Machine-learning estimates, not calculations

With ML-estimated HSE06, we obtain for one Mn atom in an interstitial position immediately neighbouring an extra O atom between lattice sites in monoclinic HfO2 (remark: shallow levels aren't counted) a thermodynamic charge transition level (0/-1) from the valence band of 3.32 eV.

Calculations on Ge on Si's site next to W on C's site in 4H-SiC (P63mc) with ML-estimated HSE06 yield an association energy for Ge_Si(0) + W_C(+1) → Ge_Si–W_C(+1) of 0.13 eV.